# ML estimates for real and hypothetical materials

We ran ML-r²SCAN+rVV10 on a Pm-3m niobium monoxide (100)/P21/m Nb2Se3(10-1) junction (remark: this method failed a lab check) and found that its work of separation is 2.0 J m⁻².
We ran ML-r²SCAN+rVV10 on a P2/c yttrium tantalate (001)/R-3m Ba3P2O8(0001) junction (remark: this method failed a lab check) and found that its work of separation is 0.4 J m⁻².
We ran ML-r²SCAN+rVV10 on Fm-3m ScSb(100) on P42/nmc HfO2(100) (remark: this method failed a lab check) and found that its work of separation is 1.0 J m⁻².
We ran ML-r²SCAN+rVV10 on Pm-3m Ti3InN(100) on P42/mnm TiO2(110) (remark: this method failed a lab check) and found that its work of separation is 2.5 J m⁻².
We ran ML-r²SCAN+rVV10 on a P-3m1 hafnium ditelluride (0001)/Imm2 copper germanium telluride (101) junction (remark: this method failed a lab check) and found that its work of separation is 0.3 J m⁻².
We ran ML-r²SCAN+rVV10 on a Pnnm ruthenium diantimonide (110)/P-4m2 AlGaAs2(100) [zincblende (110)] junction (remark: this method failed a lab check) and found that its work of separation is 0.9 J m⁻².
When a P42/mnm zinc fluoride (100)/R-3c gallium fluoride (01-12) junction, lattice match 2 is calculated with ML-r²SCAN+rVV10 (remark: this method failed a lab check), the work of separation is 1.6 J m⁻².
When a Fm-3m potassium bromide (100)/Pm-3m potassium magnesium fluoride (110) junction, lattice match 3 is calculated with ML-r²SCAN+rVV10 (remark: this method failed a lab check), the work of separation is 0.3 J m⁻².
When a P63/mmc molybdenum diselenide (0001)/I4/mmm OsAl2(001) junction is calculated with ML-r²SCAN+rVV10 (remark: this method failed a lab check), the work of separation is 1.0 J m⁻².
We ran ML-r²SCAN+rVV10 on an I41/amd lutetium phosphate (110)/R-3c alumina(0001) junction (remark: this method failed a lab check) and found that its work of separation is 1.1 J m⁻².
When a Pmn21 silver thiophosphate (010)/Pnma molybdenum trioxide (100) junction is calculated with ML-r²SCAN+rVV10 (remark: this method failed a lab check), the work of separation is 0.3 J m⁻².
When a C2/m cobalt monogermanide (001)/Pmc21 AlGaN2(010) [wurtzite (10-10)] junction, lattice match 4 is calculated with ML-r²SCAN+rVV10 (remark: this method failed a lab check), the work of separation is 2.5 J m⁻².
When Fm-3m ThN(111) on I41/amd Mo2N(001) is calculated with ML-r²SCAN+rVV10 (remark: this method failed a lab check), the work of separation is 3.4 J m⁻².
When a Fm-3m silver(110)/C2/m niobium diarsenide (001) junction is calculated with ML-r²SCAN+rVV10 (remark: this method failed a lab check), the work of separation is 2.2 J m⁻².
When a Pm-3m VIr3(110)/P-62m palladium silicide (0001) junction, lattice match 2 is calculated with ML-r²SCAN+rVV10 (remark: this method failed a lab check), the work of separation is 4.4 J m⁻².
We ran ML-r²SCAN+rVV10 on an I4/mcm pentatungsten trisilicide (110)/P4/mmm CoPt(001) junction, lattice match 2 (remark: this method failed a lab check) and found that its work of separation is 5.0 J m⁻².
When an Im-3m molybdenum(110)/P63/mmc AuSn(10-11) junction is calculated with ML-r²SCAN+rVV10 (remark: this method failed a lab check), the work of separation is 3.1 J m⁻².
When a Pnma palladium monosilicide (011)/I-42d silver gallium telluride (101) junction is calculated with ML-r²SCAN+rVV10 (remark: this method failed a lab check), the work of separation is 1.1 J m⁻².
When a R-3c neodymium aluminate (01-12)/Pn-3m SiC2N4(100) junction is calculated with ML-r²SCAN+rVV10 (remark: this method failed a lab check), the work of separation is 1.9 J m⁻².
We ran ML-r²SCAN+rVV10 on a Fm-3m aluminum(111)/Pnma distrontium germanide (100) junction (remark: this method failed a lab check) and found that its work of separation is 1.0 J m⁻².
We ran ML-r²SCAN+rVV10 on a Cmcm Ca3VN3(001)/P63/mmc SrAgP(10-10) junction (remark: this method failed a lab check) and found that its work of separation is 1.0 J m⁻².
When a Fm-3m lead selenide (100)/Fd-3m germanium(111) junction is calculated with ML-r²SCAN+rVV10 (remark: this method failed a lab check), the work of separation is 1.0 J m⁻².
When a P42/mnm ruthenium dioxide (110)/P6/mmm SrAg5(10-10) junction is calculated with ML-r²SCAN+rVV10 (remark: this method failed a lab check), the work of separation is 2.3 J m⁻².
We ran ML-r²SCAN+rVV10 on a P63/mmc chromium aluminum carbide (0001)/Fm-3m iridium(111) junction (remark: this method failed a lab check) and found that its work of separation is 6.3 J m⁻².